Values estimated by a neural network for possibly hypothetical materials (not simulated directly)

Ba2TiO4 in Fmmm; ML-r²SCAN; electronic permittivity by r2SCAN 4.12